Estimates, from a fitted model

# ML-estimated atomic volume [Å³]; ML-estimated Young's modulus [GPa]
Gd7 K2: 41, 24.6
Lu1 Pt2: 17.8, 213
Fe4Br5: 24, 26.6
monoclinic Al4 Cs3 F9 Nb2 O8 (P21/m, No. 11): 15.3, 97
Ga7 I1 P10: 21, 97
Er2O2Te: 18.7, 105
RbDyAs2H4O9: 13.1, 53
Ag1 Bi1 O8 S2: 13.3, 65
orthorhombic As1 Mg1 Na1 O4 (Pnma, No. 62): 12.0, 112
Pr1 S6 Si2: 23, 47.1
Ba1 Cl1 H5 O3: 11.8, 37.6
triclinic C7 Gd1 I1 K8 O3 (P-1, No. 2): 23, 29.3
TmMn3: 16.5, 142
O4 S3 Sm3 Ta1: 16.9, 139
In3 S4 Zr1: 24, 41.5
Hf0.96W0.04O2 (P21/c): 11.5, 270
Cr2 H4 Na1 O10 Sc1: 11.4, 54
Sr2LiF4: 15.3, 71
potassium aluminum tungstate: 15.9, 70
La1 Lu1 O5 Si1: 13.5, 152
In13 Pr3 Pt4: 23, 91
Al1 Se4 Ta1: 24, 50
Fe5 Mn1 O11 Ti2: 11.0, 150
hexagonal Ge3 O9 Sr1 Zr1 (P-6c2, No. 188): 14.5, 116
Br1 Eu1 O11 Tl5: 15.3, 79
ordered K0.5Li1.5ZrSi1.5Ge4.5O15: 13.2, 120
monoclinic P2H18C6BrN (P21/c, No. 14): 10.3, 11.9
B1 F5 Pt1: 13.0, 31.1
CdF7GeLi4N: 11.2, 71
Mo3H15C3N3O4: 9.3, 31.8
monoclinic Dy1 H5 N2 O7 S1 Te4 (P21/c, No. 14): 15.2, 33.4
Ge2 Ni1 Ru3 Y3: 17.8, 160